Approximate values: calculated results with some random noise added.

The predicted vacancy formation energy E_f for migration of the Ge(Ti)–V(Ti) pair in hcp titanium (P6₃/mmc), using approximate r²SCAN, is 2.55 eV.
If you need the φBp for a film of Nb₄N₅(001) [I4/m] on InSb(110) [F4̄3m] (remark: this method failed a lab check: a barrier's change between two metals on one substrate), approximate r²SCAN+rVV10 with HSE06 band edges gives about 0.81 eV.
Going by approximate PBE0, the transition level ε(-/3-) measured from the VBM for a tungsten substitutional on hafnium (WHf) in monoclinic HZO (Pc, ordered alloy phase) (remark: some electrons of W_Hf(-3) may be the host's own) should be about 5.4 eV.
The approximate r²SCAN result for the minimum segregation energy of Ag with Re in solid solution (500 K) is -0.3 eV.
Checked the approximate r²SCAN+rVV10 with HSE06 band edges conduction band lineup (PtTe₂ measured from HfSe₂) for 1L-PtTe₂/1L-HfSe₂ (remark: unreliable, as it has next to no gap) and got about 0.8 eV.
For largely disordered PbTa/a-HfO₂, with 2 O/nm² at the interface (remark: a learned potential made the glass; doubtful), we find the approximate r²SCAN with HSE06 band edges φBp to be about 3.58 eV.
Density functional theory with approximate r²SCAN puts the E(d = 4.47 Å) − E(nearest pair) for q = -2 (lowest found) for a carbon substitutional on oxygen neighboring a germanium substitutional on zirconium (CO–GeZr) in monoclinic zirconium dioxide at about 1.6 eV.
Turning to Mg/a-SiO₂ (remark: a learned potential made the glass), the approximate r²SCAN unrelaxed work of separation amounts to 1.26 J m⁻².
The table lists the approximate r²SCAN+rVV10 with HSE06 band edges φBn for the Sr-terminated SrHfO₃(010) (orthorhombic perovskite type)–Ti(0001) interface as 1.52 eV.
For As migration by the interstitial mechanism in La2O3 (P-3m1, hexagonal, charge +3) (remark: The lowest form's or the saddle's largest moves, in the smaller cell and then in HSE06, add up to over 0.8 Å, so HSE06's value is less sure), the upper bound to the energy barrier for migration in three dimensions at the approximate r²SCAN level of theory is 3.1 eV.
For C on O's site next to In on Ga's site in β-Ga2O3 (C2/m), approximate r²SCAN gives the E(d = 3.64 Å) − E(nearest pair) for q = -2 (lowest found) as about -0.2 eV.
